tetragonal Sr₄Zr₃Mn₂Cu₂ [P4/nmm, tetragonal] was studied in ML-r²SCAN, where its universal anisotropy index equals 0.73.
tetragonal Mn₂Au(110) deposited on cubic tetrairon nitride (111) was studied in ML-r2SCAN+rVV10, where its contact potential equals -0.30 eV.
The (110) surface of SrSn3O4 [Pm-3n] was studied in ML-r²SCAN, where its predicted gap at face equals 1.29 eV.
Within ML-DD-RSH-CAM, the point defect N_{O} in rhombohedral AuOF [R3̄, rhombohedral] (remark: further charges may be stable) is found to have a transition level below conduction band (+1/0) of 3.41 eV.
rhombohedral MgBi₃Fe₃TiO₁₂ [R3, rhombohedral] was studied in ML-r2SCAN+U and HSE06, where its largest clamped film e31f equals 4.3 C/m².
hexagonal calcium iodide [P6₃mc, hexagonal] was studied in ML-r2SCAN+rVV10, where its widest phonon gap equals 35 cm-1.
Within ML-r2SCAN shifted to the HSE06 gap, Sr4ZrO6 [R-3c] is found to have a refractive index at 589 nm (across c) of 1.93.
tetragonal calcium pyroarsenate [P4₁2₁2, tetragonal] was studied in ML-r²SCAN, where its elastic constant (C13) equals 56 GPa.
triclinic Sn₅Si₁₁ [P1, triclinic] was studied in ML-r²SCAN, where its highest polar longitudinal frequency equals 452 cm-1.
Within ML-r²SCAN, tetragonal Hf₁₆Zr₄₉Sc₇Ti₇Pd [P4/nmm, tetragonal] is found to have an interband ε2 (1.25 eV) of 33.5.
Ca2LuCu2GaO7 [Ima2] was studied in ML-r2SCAN+U, where its hydrostatic bulk modulus equals 129 GPa.
Within ML-r2SCAN+rVV10 with HSE06 band edges, a film of cubic magnesium stannide (111) on cubic indium phosphide (100), lattice match 2 is found to have a conduction offset (film less substrate) of -0.39 eV.
rhombohedral Ti₂Si₃Te₄Mo₆O₂₅ [R3̄, rhombohedral] was studied in ML-r²SCAN, where its log moment slope with log volume equals 0.18.
Within ML-r²SCAN, orthorhombic Zr₃C₂ [Fddd, orthorhombic] is found to have a Debye temperature of 564 K.
Within ML-r2SCAN+rVV10, the interface between tantalum(110) and silicon carbide (101̄0) (4H type) (remark: this method failed a lab check) is found to have a work of adhesion (at most twice the metal's surface energy) of 4.33 J/m².
Within ML-r²SCAN, rhombohedral AgTaMoO₆ [R3, rhombohedral] is found to have a strongest infrared line's intensity of 5989 km/mol.
orthorhombic LaCrWO₆ [P2₁2₁2₁, orthorhombic] was studied in ML-r2SCAN+U, where its distance to the next conduction band of its spin equals 0.01 eV.
monoclinic Mg₂ZnAu₃ [Cm, monoclinic] was studied in ML-r²SCAN, where its volume equals 17.2 Å³/atom.
Within ML-r²SCAN, hexagonal Ca₁₀As₃O₁₂(PO₄)₃F₂ [P6̄, hexagonal] is found to have a vibrational free energy (1000 K) of -206 meV/atom.
Rb3PaSn2S6 [C2/m] was studied in ML-r2SCAN+rVV10 shifted to the HSE06 gap, where its onset of direct absorption at 1 per μm equals 2.55 eV.
Within ML-r2SCAN+rVV10 shifted to the HSE06 gap, monoclinic K₉Mg₃Hg₂Sb₃Te₁₄ [P2₁/m, monoclinic] is found to have a refractive index at long wavelengths of 2.67.
Within ML-r²SCAN, triclinic C₁₃H₁₅IO₄ [P1, triclinic] is found to have a predicted least direct gap slope with log volume of 0.90 eV.
Within ML-r2SCAN+rVV10, the interface between bismuth(0001) and V-ended 211 MAX-structured vanadium aluminum carbide (0001) (remark: this method failed a lab check) is found to have a contact angle of 1 degrees.
triclinic K₄Rb₆Be₅B₅C₅N₅ [P1̄, triclinic] was studied in ML-r²SCAN, where its density equals 2.54 g/cm³.